Machine-learning estimates, not calculations

surrogate HSE06 run on 2H-WS2 [P6_3/mmc, hexagonal], tantalum dopant on a tungsten site complexed with a magnesium dopant on a tungsten site (remark: shallow levels aren't counted) finished: transition level ε(2-/3-) measured down from the CBM = 0.17 eV
ML-estimated HSE06 run on orthorhombic HfO2 [Pca2_1, orthorhombic], vacancy-assisted diffusion of substitutional arsenic on hafnium sites, polar orthorhombic, q=-3 finished: migration barrier = 3.11 eV
ML-predicted HSE06 run on alpha-Al2O3 [R-3c], P on O's site next to Sr on Al's site (remark: shallow levels aren't counted) finished: transition level ε(-/2-) measured down from the CBM = 3.67 eV
ML-HSE06 run on monoclinic ZrO2, nickel in an interstitial position complexed with a silver dopant on a zirconium site finished: binding energy Eb (energy released on pairing) for Ag_Zr (q = 0) + Ni_i (q = +2) ⇌ (Ag_Zr-Ni_i) (q = +2) = 1.31 eV
ML-predicted HSE06 run on beta-Ga2O3 [C2/m, monoclinic], gallium-site vacancy complexed with a nickel dopant on a gallium site finished: binding energy Eb (energy released on pairing) for neutral pair from neutral constituents = 0.94 eV
ML-HSE06 run on 4H-SiC, chromium in an interstitial position complexed with a silicon-site vacancy finished: binding energy Eb (energy released on pairing) for V_Si (q = 0) + Cr_i (q = +1) ⇌ (V_Si-Cr_i) (q = +1) = 3.81 eV
ML-HSE06 run on ceria (CeO2) [Fm-3m, cubic], lithium dopant on a cerium site complexed with a cerium-on-oxygen antisite finished: binding energy Eb (energy released on pairing) for Ce_O (q = +1) + Li_Ce (q = -3) ⇌ (Ce_O-Li_Ce) (q = -2) = 2.62 eV
estimated HSE06 run on InP, indium-site vacancy complexed with a gallium dopant on an indium site finished: binding energy Eb (energy released on pairing) for Ga_In (q = 0) + V_In (q = 0) ⇌ (Ga_In-V_In) (q = 0) = 0.1 eV
ML-r2SCAN run on cubic BAs [F-43m, cubic], vacancy-assisted diffusion of substitutional germanium on boron sites, zinc-blende, q=0 finished: migration barrier = 4.06 eV
ML-HSE06 run on diamond cubic Si [Fd-3m], interstitial F next to interstitial K finished: binding energy Eb (energy released on pairing) for F_i (q = -1) + K_i (q = +1) ⇌ (F_i-K_i) (q = 0) = 0.86 eV
surrogate HSE06 run on monoclinic ordered Hf0.5Zr0.5O2 [Pc, monoclinic], manganese dopant on a zirconium site complexed with a lanthanum dopant on a hafnium site, ordered alloy finished: binding energy Eb (energy released on pairing) for Fermi level in the middle of the gap = 0.15 eV
estimated HSE06 run on quartz (SiO2) [P3_221, trigonal], strontium dopant on a silicon site complexed with a boron dopant on a silicon site finished: binding energy Eb (energy released on pairing) for B_Si (q = -1) + Sr_Si (q = -2) ⇌ (B_Si-Sr_Si) (q = -3) = -1.16 eV
ML-predicted HSE06 run on bixbyite In2O3, beryllium in an interstitial position complexed with a nitrogen dopant on an oxygen site (remark: shallow levels aren't counted) finished: transition level ε(6+/5+) measured down from the CBM = 2.2 eV
estimated HSE06 run on C [Fd-3m], Bi on C's site next to Ga on C's site (remark: shallow levels aren't counted) finished: transition level ε(-/2-) measured from the VBM = 4.82 eV
ML-HSE06 run on zinc-blende Si0.5Ge0.5, platinum dopant on a silicon site complexed with an arsenic dopant on a silicon site, ordered alloy finished: binding energy Eb (energy released on pairing) for As_Si (q = +1) + Pt_Si (q = -2) ⇌ (As_Si-Pt_Si) (q = -1) = 0.55 eV
ML-r2SCAN run on CdTe, diffusion of interstitial tantalum, q=0 finished: migration barrier = 1.11 eV
ML-HSE06 run on alpha-CaF2, calcium-site vacancy complexed with a lithium dopant on a calcium site (remark: shallow levels aren't counted) finished: acceptor ionization energy (0/-) = 1.58 eV
ML-HSE06 run on anatase TiO2 [I4_1/amd, tetragonal], silicon dopant on a titanium site complexed with a lutetium dopant on a titanium site (remark: shallow levels aren't counted) finished: transition level ε(0/-) measured down from the CBM = 2.57 eV
ML-predicted HSE06 run on AlN, titanium dopant on an aluminum site complexed with a carbon dopant on an aluminum site finished: binding energy Eb (energy released on pairing) for C_Al (q = -1) + Ti_Al (q = -1) ⇌ (C_Al-Ti_Al) (q = -2) = 1.46 eV
estimated HSE06 run on h-BN [P6_3/mmc, hexagonal], cobalt in an interstitial position complexed with a tungsten dopant on a boron site (remark: shallow levels aren't counted) finished: acceptor ionization energy (0/-) = 5.05 eV
estimated HSE06 run on GaN, selenium dopant on a nitrogen site complexed with a germanium dopant on a gallium site finished: binding energy Eb (energy released on pairing) for Ge_Ga (q = +1) + Se_N (q = +1) ⇌ (Ge_Ga-Se_N) (q = +2) = -0.7 eV
ML-predicted HSE06 run on GaAs, tungsten dopant on a gallium site complexed with a boron dopant on a gallium site finished: binding energy Eb (energy released on pairing) for B_Ga (q = 0) + W_Ga (q = 0) ⇌ (B_Ga-W_Ga) (q = 0) = 0.06 eV
surrogate HSE06 run on rutile SnO2 [P42/mnm], O on Sn's site next to Sr on Sn's site finished: binding energy Eb (energy released on pairing) for O_Sn (q = +1) + Sr_Sn (q = -2) ⇌ (O_Sn-Sr_Sn) (q = -1) = 2.2 eV
surrogate HSE06 run on monoclinic ZnGaInO4 [P2/m, monoclinic], tungsten dopant on an indium site complexed with a hafnium dopant on a gallium site, ordered alloy (remark: shallow levels aren't counted) finished: transition level ε(3+/2+) measured from the VBM = 2.32 eV
surrogate HSE06 run on wurtzite BeO [P6_3mc, hexagonal], gallium dopant on a beryllium site complexed with a chlorine dopant on an oxygen site finished: binding energy Eb (energy released on pairing) for neutral pair from neutral constituents = 3.97 eV
ML-estimated HSE06 run on α-quartz GeO2 [P3121], P on Ge's site next to Zn on Ge's site finished: binding energy Eb (energy released on pairing) for P_Ge (q = +1) + Zn_Ge (q = 0) ⇌ (P_Ge-Zn_Ge) (q = +1) = 0.71 eV
ML-HSE06 run on tetragonal ZrSiO4 [I4_1/amd, tetragonal], silicon self-interstitial complexed with an antimony dopant on a silicon site (remark: shallow levels aren't counted) finished: transition level ε(+/-) measured from the VBM = 5.24 eV